Estimates for ideal, clean interfaces

formula	theory	remark	work of separation [J/m^2]
tetragonal CoPt(100) deposited on tetragonal BAsO4(100)	ML-predicted r2SCAN+rVV10	this method failed a lab check: work of separation	1.9
hexagonal CuS(0001) deposited on cubic BaF2(111)	ML-predicted r2SCAN+rVV10	this method failed a lab check: work of separation	0.5
trigonal SrMg2Sb2(0001) deposited on orthorhombic FeP2(001)	ML-predicted r2SCAN+rVV10	-	1.4
tetragonal Hf3Ge2(111) deposited on tetragonal YSi2(001)	ML-predicted r2SCAN+rVV10	-	2.9
tetragonal Hf2Si(101) deposited on tetragonal RuO2(110)	ML-predicted r2SCAN+rVV10	-	4.8
Fd-3m LaRh2(111) on P42/mnm TiO2(101)	ML-predicted r2SCAN+rVV10	this method failed a lab check: work of separation	2
cubic NbN(100) deposited on rhombohedral AlF3(01-12)	ML-predicted r2SCAN+rVV10	this method failed a lab check: work of separation	0.7
cubic Sc4C3(110) deposited on rhombohedral ZnTiO3(10-14)	ML-predicted r2SCAN+rVV10	-	3
Pm-3m BaMoO3(100) on Im-3m V(100)	ML-predicted r2SCAN+rVV10	-	3.9
Co2Si-structured Ni2Si(100) with a Ca(111) overlayer	ML-predicted r2SCAN+rVV10	this method has passed no lab check, and failed one on pairs that react	2.7
Pb(111) on VN(110) (rock salt structure)	ML-predicted r2SCAN+rVV10	this method has passed no lab check, and failed one on pairs that react	1.5
P213 PtAl(100) on P213 RuSi(100)	ML-predicted r2SCAN+rVV10	this method failed a lab check: work of separation	3.5
orthorhombic MgTe2O5(001) deposited on cubic AlSb(110)	ML-predicted r2SCAN+rVV10	-	0.6
cubic MgO(100) deposited on cubic VFeSb(100)	ML-predicted r2SCAN+rVV10	-	1.1
orthorhombic Sr3As4(110) deposited on cubic Cu3TaTe4(100)	ML-predicted r2SCAN+rVV10	-	0.9
GaSe(0001) (P63/mmc) deposited on rhombohedral MgPSe3(0001)	ML-predicted r2SCAN+rVV10	-	0.3
orthorhombic YSi(111) deposited on rhombohedral GaBO3(10-11)	ML-predicted r2SCAN+rVV10	this method failed a lab check: work of separation	1.7
Fm-3m SrS(100) on F-43m TiPtSn(110)	ML-predicted r2SCAN+rVV10	-	1.1
Cd(0001) on ZrC(110) (rock salt structure)	ML-predicted r2SCAN+rVV10	this method has passed no lab check, and failed one on pairs that react	2.3
hexagonal Mg(10-11) deposited on tetragonal AuBr(001)	ML-predicted r2SCAN+rVV10	this method failed a lab check: work of separation	0.8
Fdd2 Y3Ge5(010) on Pm-3m HoHg(100)	ML-predicted r2SCAN+rVV10	-	2.4
cubic PrCd(111) deposited on cubic TiIr3(111)	ML-predicted r2SCAN+rVV10	-	3.4
P63/m Nb3Se4(10-10) on R-3c AlF3(11-20)	ML-predicted r2SCAN+rVV10	this method failed a lab check: work of separation	0.8
orthorhombic PtGe2(010) deposited on orthorhombic TiB(101)	ML-predicted r2SCAN+rVV10	-	3.6